Crystal  Space group  Method  Bulk modulus B0 [GPa]
orthorhombic ZnGeSiO5  Pnma  ML-DFT-r2SCAN  128
monoclinic Sr8Ca4In4Ag6Pt  C2/m  ML-DFT-r2SCAN  30.8
tetragonal HgZrN2 (mercury zirconium nitride)  I41/amd  ML-DFT-r2SCAN  166
GaRhF3  P-1  ML-r2SCAN+U+rVV10  35.0
tetragonal FeCo5Pd2N2 (iron cobalt palladium nitride)  I4/mmm  ML-DFT-PBEsol  235
PdRuPt2  Pmmm  ML-DFT-r2SCAN  257
monoclinic Li2TlBiSe3 (lithium thallium bismuth selenide)  P21  ML-r2SCAN+rVV10  26.5
Ho2IrZnC  I422  ML-DFT-r2SCAN  121
triclinic C17H10Br2O4S  P-1  ML-r2SCAN+rVV10  12.5
orthorhombic intermetallic Y7InNi4Au3  Cmc21  ML-DFT-r2SCAN  84
orthorhombic intermetallic BaInSn  Pnma  ML-r2SCAN+rVV10  35.9
orthorhombic Cr4CoNi2C4 (chromium cobalt nickel carbide)  Immm  ML-DFT-r2SCAN  211